| crystal | symmetry | case | method | remark | result |
|---|---|---|---|---|---|
| NOSr | P2/m | - | ML-r2SCAN | - | estimated band gap 2.73 eV |
| AgPo₂ | Pnnm | - | ML-G0W0 with spin-orbit coupling | - | estimated band gap 0.18 eV |
| Co₄Fe₂₂Ir₇Th | Cmcm | Fe vacancy (Vac_Fe) diffusion, path: the easiest | ML-r²SCAN on a learned potential's paths | - | migration barrier 1.02 eV |
| Na₄Sb₆Se₃Te₉ | Pmmm | - | ML-r2SCAN | - | phonon-limited resistivity at 300 K 89 μΩ cm |
| PtSn contact on GaN(0001) | - | - | ML-r2SCAN | - | interface energy 1.64 J/m² |
| glassy Sr₀.₄₅Nb₀.₂₉La₀.₂₆Ox | - | - | ML-r²SCAN+rVV10 | a learned potential made the glass | density 5.03 g/cm³ |
| HoOCl | P4/nmm | (103) surface, from the bulk band edges | ML-r2SCAN | 4f levels left out | ionization energy 6.99 eV |
| amorphous Ni66Fe24B10 | - | - | ML-r2SCAN | a learned potential made the glass | density 8.38 g/cm³ |
| SiTe₅Y₂ | P1̄ | - | ML-r²SCAN+rVV10 | - | estimated band gap 0.82 eV |
| film of Pt₃Sn(111) on ThO₂(111) | - | - | ML-r²SCAN+rVV10 with HSE06 band edges | - | electron barrier 3.14 eV |
| RhSbY | Pnma | - | ML-r2SCAN | - | plasma frequency 3.49 eV |
| Cu₂La₂Si | R3̄m | - | ML-HSE06 | - | estimated band gap 0.00 eV |
| ScNi contact on InGaAs₂(110) | - | - | ML-r²SCAN with HSE06 band edges | this method failed a lab check | electron barrier -0.27 eV |
| Co₃Ga₄Ir | P4/mmm | (001) surface | ML-RPBE | - | adsorption energy of H by RPBE -0.41 eV |
| orthorhombic YF₃(101)/orthorhombic Ag₂BaSnSe₄(001) heterointerface | - | - | ML-r²SCAN+rVV10 with HSE06 band edges | - | valence offset (film less substrate) -6.25 eV |
| Ba₁₄Mg₂S₁₅Te | P4/mmm | (100) surface | ML-r2SCAN | - | surface energy 0.35 J/m2 |
| PtC8H12S4 | P-1 | - | ML-r²SCAN+rVV10 | - | mean electron mass 1.80 m_e |
| melt-quenched amorphous Ta–Ti (53 at.% Ta and 47 at.% Ti) | - | - | ML-r2SCAN | a learned potential made the glass | formation energy 0.16 eV/atom |
| KMn₆Sb₂Sn₄ | P4/mmm | - | ML-r²SCAN+rVV10 | - | bulk modulus 36.1 GPa |
| Ca₃La₃N₂Te | P6₃mc | - | ML-r²SCAN+rVV10 | - | estimated band gap 0.00 eV |
| LaZn₄ contact on 3C-SiC(100) | - | - | ML-r²SCAN with HSE06 band edges | this method failed a lab check | electron barrier 0.48 eV |
| WIr₃ contact on InAlAs₂(001) | - | - | ML-r2SCAN | - | interface energy 1.30 J/m² |
| HgIn2Te4 | I-4 | (100) surface | ML-r²SCAN+rVV10 | - | surface energy 0.45 J/m2 |
| F₂₀Ga₂IrSr₅ | P3 | Ga_Sr + Sr_Ga antisite pair, charge: 0 | ML-r2SCAN | - | energy to exchange two nearby atoms 2.66 eV |
| amorphous Ge13Sb15Sn20Te52 | - | - | ML-r²SCAN+rVV10 | a learned potential made the glass | Young's modulus 25.0 GPa |
| InAs₀.₅P₀.₅/Al₀.₈₁₂₅Ga₀.₁₈₇₅P₀.₂₅Sb₀.₇₅ heterojunction grown on ZnTe(001) | - | - | ML-HSE06+SOC | this method failed a lab check | hole barrier from the first layer into the second -0.33 eV |
| Sr2MgAlN3 | P41 | - | ML-r2SCAN | - | electronic permittivity by r2SCAN 5.30 |
| Ga contact on InGaP₂(110) | - | - | ML-r2SCAN | - | interface energy 0.51 J/m² |
| CaGa₂Mg₂N₄ | Cm | (010) surface, from the bulk band edges | ML-r2SCAN | - | ionization energy 4.57 eV |
| Pd₂S₃Sn | P3̄m1 | (011̄2) surface | ML-r2SCAN | - | surface energy 0.42 J/m2 |
| CuO₆PuRa₂ | Fm3̄m | - | ML-r2SCAN | - | energy of formation -2.53 eV/atom |
| Au₃₅Ga₅Mn₂₄ | P3m1 | - | ML-r2SCAN | - | plasma frequency 3.56 eV |